Estimates, from a fitted model

# ML-estimated room-temperature thermal conductivity [W/(m K)]; ML-estimated compression modulus [GPa]
Tl4Bi2O5 1.21 24.3
Bi₃Ir 2.33 80
TiSeO 4.20 51
Mn₃Sr₃O₈ 3.22 133
KEuTi₂O₆ 3.18 169
Y₂F₃ 2.94 67
ZrCu4.3Ag0.7 17.3 140
Cu₄SnTe₄ 1.17 44.2